triclinic BeBa$_7$S$_2$N$_4$ (space group P1) by ML-r2SCAN meta-GGA -> Fröhlich coupling constant α for holes 4